# Output of a DFT surrogate

Ca2SO4 (P2/c) was studied in ML-r2SCAN, where its shear modulus equals 33.3 GPa.

Within ML-HSE06, LiBa7GdCa7O16 (Pm) is found to have a predicted band gap of 4.04 eV.

Substitutional Pr on the Sc site in copper scandium oxide (R-3m) (at the chemical potential limit most favorable to the defect) was studied in ML-r2SCAN with HSE06 band edges (remark: further charges may be stable), where its formation energy with Fermi level in mid gap equals 1.09 eV.

LaPdAgZn (R3m) was studied in ML-r2SCAN, where its bulk modulus equals 76 GPa.

A vacancy on the Na sublattice in NaHg2O2 (P-1) was studied in ML-HSE06 (remark: further charges may be stable), where its transition level above valence band (+1/0) equals 0.32 eV.

Within ML-r2SCAN+rVV10, HfTeS4 in bilayer form (remark: this method failed a lab check) is found to have a work of separation of 0.256 J/m².

Within ML-r2SCAN, Pa3AsIr3O13 (P-3m1) is found to have a formation energy of -2.27 eV/atom.

Within ML-r2SCAN+rVV10, amorphous 28.7Ga2O3·26.4In2O3·45ZnO (remark: a learned potential made the glass) is found to have a Young's modulus of 104 GPa.